MoSSe monolayer (S side down) contacted by Al(110) / ML-r²SCAN+rVV10 / ideal work of separation (unrelaxed) 0.75 J/m2
monolayer MoTe2 on NiSi2(110) / ML-r²SCAN+rVV10 / ideal work of separation (unrelaxed) 0.40 J/m2
WSi₂N₄ monolayer contacted by In(101) / ML-r²SCAN+rVV10 / ideal work of separation (unrelaxed) 0.32 J/m2
ZrS₃ monolayer contacted by Re(0001) / ML-r²SCAN+rVV10 / ideal work of separation (unrelaxed) 3.40 J/m2
α-In₂Se₃ monolayer (octahedral In down) contacted by W(111) / ML-r²SCAN+rVV10 / ideal work of separation (unrelaxed) 4.30 J/m2
HfSe₂ monolayer contacted by ZrSiS / ML-r²SCAN+rVV10 / ideal work of separation (unrelaxed) 0.27 J/m2
monolayer WSi2N4 on WSi2(110) / ML-r²SCAN+rVV10 / ideal work of separation (unrelaxed) 0.38 J/m2
Bi₂Te₃ monolayer contacted by NiAl(110) / ML-r²SCAN+rVV10 / ideal work of separation (unrelaxed) 1.00 J/m2
MoS₂ monolayer contacted by Ru(0001) / ML-r²SCAN+rVV10 / ideal work of separation (unrelaxed) 1.71 J/m2
α-In₂Se₃ monolayer (octahedral In down) contacted by RhTe₂ / ML-r²SCAN+rVV10 / ideal work of separation (unrelaxed) 0.33 J/m2
monolayer ZrSe2 on Ag(111) / ML-r²SCAN+rVV10 / ideal work of separation (unrelaxed) 0.84 J/m2
monolayer HfSe2 on PdTe2 / ML-r²SCAN+rVV10 / ideal work of separation (unrelaxed) 0.26 J/m2
MoTe₂ monolayer contacted by TaC(100) / ML-r²SCAN+rVV10 / ideal work of separation (unrelaxed) 0.81 J/m2
WSi₂N₄ monolayer contacted by HfN(100) / ML-r²SCAN+rVV10 / ideal work of separation (unrelaxed) 0.70 J/m2
WSSe monolayer (S side down) contacted by Zn(0001) / ML-r²SCAN+rVV10 / ideal work of separation (unrelaxed) 0.45 J/m2
MoSSe monolayer (S side down) contacted by Cd(0001) / ML-r²SCAN+rVV10 / ideal work of separation (unrelaxed) 0.51 J/m2
SnSe₂ monolayer contacted by NiAl(110) / ML-r²SCAN+rVV10 / ideal work of separation (unrelaxed) 4.49 J/m2
monolayer PbI2 on HfSiS / ML-r²SCAN+rVV10 / ideal work of separation (unrelaxed) 0.23 J/m2
monolayer PtTe2 on As(0001) / ML-r²SCAN+rVV10 / ideal work of separation (unrelaxed) 0.30 J/m2
BiOCl monolayer contacted by Pb(110) / ML-r²SCAN+rVV10 / ideal work of separation (unrelaxed) 0.28 J/m2
PtS₂ monolayer contacted by Ti₂CCl₂ / ML-r²SCAN+rVV10 / ideal work of separation (unrelaxed) 0.24 J/m2
monolayer PbI2 on Ag(111) / ML-r²SCAN+rVV10 / ideal work of separation (unrelaxed) 0.40 J/m2
PtS₂ monolayer contacted by Os(101̄0) / ML-r²SCAN+rVV10 / ideal work of separation (unrelaxed) 2.99 J/m2
α-In₂Se₃ monolayer (tetrahedral In down) contacted by Rh(110) / ML-r²SCAN+rVV10 / ideal work of separation (unrelaxed) 2.82 J/m2